Estimated by a model fitted to DFT

When B20 PdGa(100) deposited on β-CdUO4(010) is calculated with ML-predicted r2SCAN+rVV10 (remark: this method failed a lab check: work of separation), the ideal work of separation is 1 J/m^2.